Machine-learning estimates, not calculations

V3B2(110) on top of K3Sb(0001) / ML-r2SCAN+rVV10 (remark: this method failed a lab check: work of separation) / work of separation W_sep: 0.98 J/m2
P6/mmm CoSn(20-21) on P63/mmc Os(0001) / ML-r2SCAN+rVV10 / work of separation W_sep: 3.98 J/m2
Pt3Sn(111) coating on YSi(010) (CrB structure) / ML-r2SCAN+rVV10 (remark: this method has passed no lab check, and failed one on pairs that react) / work of separation W_sep: 2.93 J/m2
YZn(110) on top of LaLuO3(100) / ML-r2SCAN+rVV10 (remark: this method failed a lab check: work of separation) / work of separation W_sep: 1.56 J/m2
P63/mmc AlTi4N3(0001) on Fm-3m MgO(100) / ML-r2SCAN+rVV10 (remark: this method failed a lab check: work of separation) / work of separation W_sep: 0.84 J/m2
MoSe2(0001) on top of TlInS2(0001) / ML-r2SCAN+rVV10 / work of separation W_sep: 0.25 J/m2
Mo3Ga(111) on top of hexagonal MoTe2(0001) / ML-r2SCAN+rVV10 (remark: this method failed a lab check: work of separation) / work of separation W_sep: 1.51 J/m2
LaRh(001) on top of LaZn(110) / ML-r2SCAN+rVV10 / work of separation W_sep: 1.98 J/m2
Pnnm OsSb2(010) on Pm-3m CsHgF3(100) / ML-r2SCAN+rVV10 / work of separation W_sep: 1 J/m2
Pd2B(010) on top of CuMnAs(100) / ML-r2SCAN+rVV10 / work of separation W_sep: 2.28 J/m2
NbSe3(001) on top of Nb(110) / ML-r2SCAN+rVV10 / work of separation W_sep: 2.95 J/m2
YCu5(10-10) on top of NiB(010) / ML-r2SCAN+rVV10 / work of separation W_sep: 2.92 J/m2
cubic CdS(111)A on top of wurtzite CuI(10-10) / ML-r2SCAN+rVV10 / work of separation W_sep: 0.63 J/m2
HfSe3(10-1) on top of YPtSb(110) / ML-r2SCAN+rVV10 / work of separation W_sep: 1.16 J/m2
Cu3VSe4(100) on top of NaH(100) / ML-r2SCAN+rVV10 / work of separation W_sep: 0.81 J/m2
WC(10-10) on top of Ti3Al(0001) / ML-r2SCAN+rVV10 / work of separation W_sep: 5.46 J/m2
Fe(110) on B2O3(01−11) (trigonal boria structure) / ML-r2SCAN+rVV10 (remark: this method failed a lab check: a work of adhesion's change between two substrates) / work of separation W_sep: 0.79 J/m2
Pnma Cr3C(001) on P41212 SiO2(100) / ML-r2SCAN+rVV10 (remark: this method failed a lab check: work of separation) / work of separation W_sep: 3.17 J/m2
CoGe2(111) on top of PdHg(111) / ML-r2SCAN+rVV10 / work of separation W_sep: 2.19 J/m2
HfGe2(010) on top of Bi2SiO5(110) / ML-r2SCAN+rVV10 (remark: this method failed a lab check: work of separation) / work of separation W_sep: 1.79 J/m2
Pm-3m PaIr3(110) on Pmc21 ScAlN2(110) [wurtzite (10-10)] / ML-r2SCAN+rVV10 (remark: this method failed a lab check: work of separation) / work of separation W_sep: 3.06 J/m2
MnS(100) on top of Ca4Sb2O(001) / ML-r2SCAN+rVV10 / work of separation W_sep: 0.61 J/m2
MoSe2(0001) on top of GdScO3(110) / ML-r2SCAN+rVV10 / work of separation W_sep: 0.38 J/m2
BaMg2As2(0001) on top of AlN(10-10) / ML-r2SCAN+rVV10 / work of separation W_sep: 1.49 J/m2
Cmcm CaAg(111) on Pbcn Mo2C(111) / ML-r2SCAN+rVV10 / work of separation W_sep: 2.44 J/m2
PrCd(111) on top of Co2MnSi(110) / ML-r2SCAN+rVV10 / work of separation W_sep: 2.84 J/m2
Co(0001) coating on YAlO3(010) (orthorhombic perovskite structure) / ML-r2SCAN+rVV10 (remark: this method failed a lab check: a work of adhesion's change between two substrates) / work of separation W_sep: 1.98 J/m2
BiTi8O7(010) on top of BaO(100) / ML-r2SCAN+rVV10 (remark: this method failed a lab check: work of separation) / work of separation W_sep: 1.04 J/m2
Pm-3m Ba3SnO(110) on R-3m B6P(10-11) / ML-r2SCAN+rVV10 (remark: this method failed a lab check: work of separation) / work of separation W_sep: 1.53 J/m2
Sr4P2O(101) on top of Mg2PN3(100) / ML-r2SCAN+rVV10 / work of separation W_sep: 1.13 J/m2
Nb2B3(111) on top of Yb(111) / ML-r2SCAN+rVV10 / work of separation W_sep: 2.43 J/m2
NiSi(111) on top of TaS2(0001) / ML-r2SCAN+rVV10 / work of separation W_sep: 1.7 J/m2